Surrogate-model predictions

{"compound": "w-aluminium nitride", "system": "K–Be defect pair (K_{i}–Be_{Al})", "method": "estimated HSE", "binding energy (positive if they attract) (Be_Al(0) + K_i(+1) → Be_Al–K_i(+1)) [eV]": 0.58}
{"compound": "monoclinic zirconium(IV) oxide", "space_group": "#14", "system": "S–Ca defect pair (S_{O}–Ca_{Zr})", "method": "estimated HSE", "remark": "shallow levels aren't counted", "transition level above valence band (+4/+2) [eV]": 1.44}